ML-r2SCAN+rVV10 predicts that the (1 1 0) surface plane of tetragonal ClI2Sc [P4/n] has a surface energy of 0.13 J/m².
ML-r2SCAN with HSE06 band edges gives an O interstitial (O_i) in tetragonal B2O6W [I41/acd] (remark: further charges may be stable) a transition level above valence band (+1/0) of 1.43 eV.
ML-r2SCAN+D4 predicts that the (3 1 -3) surface plane of monoclinic B2ErNi2 [C2/c] has a surface energy of 2.12 J/m².
ML-r2SCAN+U gives the (321) surface of CaFe3O4 [Pm-3n] (from the bulk band edges) an ionization potential of 3.77 eV.